Estimates from a network trained on simulations for materials that may not exist (not calculations).

When LiBaCoF6 (space group #14) is calculated with ML-r2SCAN+U, the hole effective mass m_h* is 30.4 m_0.
We ran ML-r²SCAN on BaB8C2N6 (space group #58) and found that its hole effective mass m_h* is 0.93 m_0.
When VMoH3O7 (space group #14) is calculated with ML-r2SCAN+rVV10, the hole effective mass m_h* is 7.3 m_0.
We ran ML-r2SCAN+rVV10 on K6Pd2PtBr6O6 (space group #11) and found that its hole effective mass m_h* is 4.1 m_0.
When TiTa2O7 (space group #12) is calculated with ML-r2SCAN+U, the hole effective mass m_h* is 3.4 m_0.
When Sr4Mg4Fe3F22 (space group #166) is calculated with ML-r²SCAN, the hole effective mass m_h* is 48 m_0.
When CdIn4P4S (space group R3m) is calculated with ML-r2SCAN+rVV10, without spin-orbit coupling, averaged at 300 K, over all directions, the average hole effective mass is 0.62 m_0.
When Zn4Ge2O7(O3) (space group #44) is calculated with ML-r²SCAN, the hole effective mass m_h* is 4.2 m_0.
When Na5NbO5 (space group #15) is calculated with ML-r²SCAN, the hole effective mass m_h* is 11.8 m_0.
We ran ML-r2SCAN+U on Ni2(SbO4)(OH) (space group #58) and found that its hole effective mass m_h* is 3.9 m_0.
When C13H12P2O4 (space group #4) is calculated with ML-r2SCAN+rVV10, the hole effective mass m_h* is 8.7 m_0.
When CsGaCl4 (space group #62) is calculated with ML-r2SCAN+rVV10, the hole effective mass m_h* is 5.9 m_0.